Estimates only: a machine-learned model predicted what each named method would give, and no value below is a calculation or measurement. Some random noise has been added.

For the S_i defect at the buried interface of amorphous Hf0.7Ga0.3O1.85-covered SiGe3(001) (remark: an idealized interface; a learned potential made the glass), the ML-predicted r2SCAN energy of segregation (dopant at the optimal interface site minus dopant in the semiconductor) is -1.41 eV.
System: the Mn_i defect in the interfacial region of Re (hcp)/Si(110) (remark: an idealized interface); functional: ML-predicted r2SCAN; segregation energy (best interface site versus semiconductor bulk, negative values favour pile-up): about -3.28 eV.
Note on a substitutional Cu atom and substitutional As on neighbouring sites in Si (Fd-3m): neutral binding energy (referenced to the two isolated neutral defects, positive if pairing is favoured) with ML-predicted HSE06 is about 1.29 eV.
Estimated impurity-modified work of separation for an interface holding 4.4e14 atoms/cm² of N between Bi(0001) and anti-CdI2-type Ta2C(01-12) (remark: this method has passed no lab check, and failed one on pairs that react) (ML-predicted r2SCAN+rVV10): about 0.9 J/m².
This section concerns an interstitial Au atom directly beside an extra Zn atom between lattice sites in GeO2 (P3121), whose pair dissociation energy (energy needed to split the neutral pair into isolated neutral defects) in ML-predicted HSE06 is about 1.7 eV.
